# Values estimated by a neural network for known or invented materials (not simulated directly)

With ML-DFT (r2SCAN), we obtain for Co3 Fe3 Ga1 Sn1 [P2/m, monoclinic] a density of 8.70 g/cm³.
Calculations on ordered CaTe0.25S0.75 [P21/m, monoclinic] with ML-r2SCAN+rVV10 yield a Debye temperature of the mean phonon frequency of 345 K.
Calculations on Al3 Ca2 Zn2 [Cmcm, orthorhombic] with ML-DFT (r2SCAN) yield a sunlight absorbed by an opaque piece of 39.1 %.
With ML-DFT (r2SCAN), we obtain for Ti5Ir2Sn [Fmmm] a reflectance (633 nm) of 55.3 %.
With ML-DFT (r2SCAN), we obtain for Ag1 Pt3 Sn4 Y2 [P-4m2, tetragonal] a unscreened plasma energy of free electrons of 5.01 eV.
Calculations on La1 Ru5 Sc4 [P4/mmm, tetragonal] with ML-DFT (r2SCAN) yield a lowest plasma frequency of 4.69 eV.
Calculations on Ce2 Ge3 Zn6 [P-62m, hexagonal] with ML-DFT (r2SCAN) yield a mean sound speed of 3.12 km/s.
Calculations on Co1 Nb1 O6 Pt1 [P42nm, tetragonal] with ML-r2SCAN+U yield a distance to the next conduction band of 0.13 eV.
With ML-DFT (r2SCAN), we obtain for Fe1 Zr1 [Pm-3m, cubic] a mean phonon frequency of 175 cm-1.
With ML-DFT (r2SCAN), we obtain for ZrTi2Pt4P4 [I-42m] a birefringence of 0.103.
With ML-DFT (r2SCAN), we obtain for Al2 S4 Sn1 [Cccm, orthorhombic] an electron Frohlich coupling of 3.13.
With ML-DFT (r2SCAN), we obtain for Ce1 Zn1 [P4/mmm, tetragonal] an interband ε2 (0.75 eV) of 45.7.